Estimates, from a fitted model

Columns: ML-estimated band gap [electron-volts]; ML-estimated coefficient of linear thermal expansion [10⁻⁶ K⁻¹]; ML-estimated atomic volume [Å³ per atom]
KY(TeS3)2: 1.86 19.7 26.5
SrV0.9P0.1O3Cl: 2.63 13.9 15.94
NaTa0.2Nb2.8Bi4O12: 3.12 10.1 13.80
Tb1.4Cs3Sb0.6Br9: 3.27 32.7 37.6
Cd0.04Hg1.96GeSe4: 1.20 9.6 26.1
K2CdCl4: 5.09 29.4 28.9
Cu1.87Co0.13O [Pn-3m, cubic]: 2.38 1.2 12.70
Hg0.97Mn0.03S: 1.65 14.2 24.2
Mn2B6Pb6Se17: 1.57 13.8 23.5
ZnCu1.8Ag0.2SnSe4: 1.00 9.1 23.2
Ni0.98Nb0.02O: 3.74 11.1 9.16
NaSe4BrO12: 3.72 26.6 15.46
Zn2.1Cd0.9P2: 1.09 14.4 18.93
BiCrGdO4H: 1.94 11.0 12.99
KSmSiS4: 3.44 18.2 25.0
Sm0.9La0.1VO4 [I41/amd, tetragonal]: 3.61 4.5 14.17
LaTb0.2Fe1.8BiO6 [Pnma, orthorhombic]: 2.06 10.0 12.66
NaNb0.02V0.98O3: 3.00 20.3 14.04
CoH2Se0.7S0.3O5: 3.74 17.8 10.47
Na2TiCuSe4: 1.32 20.7 24.3
BaAl2Ge0.25Si0.75Se6: 2.90 11.5 26.3
In0.9Ga0.25As0.75P0.1: 0.58 8.8 26.1
Na6MnO5: 1.81 22.1 13.07
CaIn2SnS5: 1.69 13.9 22.9
In0.63Ga0.37As: 0.65 5.9 25.9
BAs0.94N0.06: 1.53 4.0 13.45
Cu0.19Ag0.81I: 2.80 16.4 32.9
CsEu0.98Tm0.02Cl3: 2.89 26.5 35.1
Cs2Dy2Ge3O10: 4.96 9.8 16.80
K5Na0.4Li1.6NdF10: 9.55 31.4 15.66
NdMg2H7 [P41212, tetragonal]: 3.06 15.6 9.93
K3Ta1.9Nb0.1ISe11 [Cc, monoclinic]: 1.52 26.6 29.5